These calculated values have been blurred a little, so none is exact

monoclinic HfO2 (P21/c), Ta on Hf's site | approximate hybrid DFT (HSE06) | E_c − ε(0/-1): 0.39 eV